All values below are estimates from a machine-learned model of what the named method would give, not calculations or measurements. Some random noise has been added.

The ML-estimated HSE06 number for the interstitial binding energy (relative to the existing neutral cluster and a distant neutral interstitial, positive if bound) of a complex of one vacancy and four N on adjoining lattice sites in Si (Fd-3m) after capturing an extra Au atom between lattice sites is about 1.9 eV.
Within the ML-estimated HSE06 approximation, the pairing energy (isolated neutral defects minus neutral pair, positive if bound) for an extra vanadium atom between lattice sites adjacent to Y substituting for Si in SiGe takes the value 2.0 eV.
Using ML-estimated HSE06, we find that the defect-pair binding energy for a pair of adjacent defects in Ge (Fd-3m) comprising one W atom in place of a host Ge atom and Br at a site normally held by Ge (remark: all defects neutral) is 1.93 eV.
In the ML-estimated HSE06 description of SiGe, ordered as zinc blende (the real alloy is random) containing In occupying one Si site and a single Nb atom replacing Si as nearest neighbours, the neutral binding energy (referenced to the two isolated neutral defects, positive if pairing is favoured) is 1.24 eV.
In ML-estimated HSE06, the pair binding energy associated with the Ta_i defect with an extra Cu atom between lattice sites as its nearest neighbour in Si (remark: all defects neutral) is about 0.9 eV.
According to ML-estimated HSE06, the complex binding energy (sum of the two neutral formation energies minus that of the neutral pair) for Ag at an interstitial site as a nearest neighbour of the Sc_Si substitutional defect in SiGe (F-43m) equals 1.32 eV.
ML-estimated HSE06 neutral-pair binding energy for a defect pair in Ge with Te substituting for Ge next to Cr at a site normally held by Ge: 1.8 eV.
At the ML-estimated HSE06 level, the incremental binding energy (separate cluster and interstitial minus the combined complex, all neutral) for Mn at an interstitial site trapped by a single C4V defect in germanium is 3.3 eV.
The short answer is that the ML-estimated HSE06 stepwise interstitial binding energy for a single Sc interstitial attached to a complex of one vacancy and two Al on adjoining lattice sites in Si (remark: all defects neutral) is about 2.1 eV.
The ML-estimated HSE06 number for the incremental binding energy (separate cluster and interstitial minus the combined complex, all neutral) of one H atom in an interstitial position held at a vacancy whose nearest neighbours include one Bi in Si (Fd-3m) is about 2.4 eV.
The ML-estimated HSE06 number for the cluster binding energy (isolated neutral vacancy and dopants minus the neutral cluster) of the Ga2Sn2V complex in germanium is 2.7 eV.
Method: ML-estimated HSE06; property: pairing energy (isolated neutral defects minus neutral pair, positive if bound); structure: the Na interstitial and substitutional Mn on the Si site side by side in Si (Fd-3m); value: 1.49 eV.
